Properties predicted by machine learning for possibly hypothetical materials (not calculations):

Task: estimate the ML-r²SCAN+rVV10 result for ordered K₂Ag₂I₁.₅Br₀.₅O (P1̄).
Answer: electron effective mass 0.39 m₀

Q: What does ML-r²SCAN+U give for the lanthanum iron molybdenum oxide La₈Fe₂Mo₃O₂₄ (Pm)?
A: The electron effective mass is 8.7 m₀.

Q: What does ML-r²SCAN give for the sodium cesium mercury sulfide NaCsHgS₂ (Cm)?
A: The electron effective mass is 0.43 m₀.

Task: estimate the ML-r²SCAN+rVV10 result for C₁₂H₁₄N₂O₆S (C2/c).
Answer: electron effective mass 6.5 m₀

Q: What does ML-r²SCAN give for the iron scandium selenide FeScSe₃ (P3m1)?
A: The electron effective mass is 3.2 m₀.

Q: What does ML-r²SCAN give for Cr2 Cu1 K1 O8 (P1̄)?
A: The electron effective mass is 9.3 m₀.

Task: estimate the ML-r²SCAN result for As4 Ga4 Hg1 S1 (R3m).
Answer: electron effective mass 0.058 m₀

Task: estimate the ML-r²SCAN result for Li5BiTe2O2 (Pbca).
Answer: electron effective mass 0.53 m₀

Task: estimate the ML-r²SCAN, without spin-orbit coupling, over all directions result for the lanthanum manganese iron sulfide LaMnFeS₄ (Imma).
Answer: electron effective mass 2.26 m₀

Q: What does ML-r²SCAN give for potassium stannate (C2/m)?
A: The electron effective mass is 0.38 m₀.

Task: estimate the ML-r²SCAN+rVV10 result for As1 Ca1 K1 Te3 (P2₁/c).
Answer: electron effective mass 0.47 m₀

Task: estimate the ML-r²SCAN+rVV10 result for B12 Cl2 H16 La2 Mn1 O3 (C2).
Answer: electron effective mass 16.0 m₀

Task: estimate the ML-r²SCAN+rVV10 result for Rb2YSbTe4 (C2).
Answer: electron effective mass 0.40 m₀

Task: estimate the ML-r²SCAN result for La3AcO4Cl4 (Pmm2).
Answer: electron effective mass 0.97 m₀

Task: estimate the ML-r²SCAN result for Al1 La1 O5 Si1 (C2/c).
Answer: electron effective mass 2.9 m₀

Task: estimate the ML-r²SCAN+rVV10 result for the sodium cesium tantalum selenide NaCs₂TaSe₄ (P4̄2m).
Answer: electron effective mass 1.38 m₀

Task: estimate the ML-r²SCAN+rVV10 result for B13 F1 H20 O2 Si3 (P1̄).
Answer: electron effective mass 4.7 m₀

Task: estimate the ML-r²SCAN result for the silver bismuth molybdenum oxide AgBiMo₂O₈ (I4̄m2).
Answer: electron effective mass 1.29 m₀

Q: What does ML-r²SCAN give for Dy₃Au₃Bi₄ intermetallic (I4̄3d)?
A: The electron effective mass is 0.220 m₀.

Task: estimate the ML-r²SCAN result for Cl7 O30 Rb7 Tc1 (I4₁/amd).
Answer: electron effective mass 37 m₀

Q: What does ML-r²SCAN+rVV10 give for Br6 Cs2 Na1 Sb1 (P1̄)?
A: The electron effective mass is 0.71 m₀.

Q: What does ML-r²SCAN give for K2SnTeO6 (R3)?
A: The electron effective mass is 0.49 m₀.

Q: What does ML-r²SCAN give for C₅H₁₀ErNO₈ (P2₁)?
A: The electron effective mass is 7.8 m₀.

Q: What does ML-r²SCAN+rVV10 give for La2H2ICl3 (P3m1)?
A: The electron effective mass is 6.2 m₀.